ML-r2SCAN predicts that BaGaGe (P4mm, No. 99) has a mean sound speed of 2.63 km/s.
ML-r2SCAN gives FrMgF₃ (Pm3̄m, No. 221) a mean sound speed of 2.76 km/s.
ML-r2SCAN gives KAlMo₂O₈ (P1̄, No. 2) a mean sound speed of 3.00 km/s.
ML-r²SCAN+rVV10 predicts that Pd₂Se₃ (R3̄c, No. 167) has a mean sound speed of 2.00 km/s.
ML-r²SCAN+U predicts that CuPtAs₂O₇ (P1, No. 1) has a mean sound speed of 2.57 km/s.
ML-r2SCAN predicts that Cd₂OSe (Cm, No. 8) has a mean sound speed of 1.71 km/s.
ML-r2SCAN predicts that Sr₉Ca₃Ga₄Si₈Pt₄ (Cmmm, No. 65) has a mean sound speed of 2.81 km/s.
ML-r2SCAN gives La₃PrZn₃Ga₄ (Pm, No. 6) a mean sound speed of 2.67 km/s.
ML-r2SCAN predicts that Ca3Mg2B10C10 (C2) has a mean sound speed of 6.81 km/s.
ML-r2SCAN predicts that Nb6OsIr (Pm-3) has a mean sound speed of 3.35 km/s.
ML-r2SCAN predicts that Mn3Fe3Ga2 (Pmmm) has a mean sound speed of 3.17 km/s.
ML-r²SCAN+U predicts that LiNi₂Nb₃O₁₀ (P2₁/m, No. 11) has a mean sound speed of 3.96 km/s.
ML-r2SCAN predicts that Bi4MnTe7 (C2/m) has a mean sound speed of 1.72 km/s.
ML-r2SCAN gives BaPrZnNbO₆ (P1, No. 1) a mean sound speed of 3.36 km/s.
ML-r2SCAN gives Ba₄ZnGa₃ (P4/mmm, No. 123) a mean sound speed of 2.04 km/s.
ML-r2SCAN gives NbScZn2 (P4/mmm) a mean sound speed of 3.31 km/s.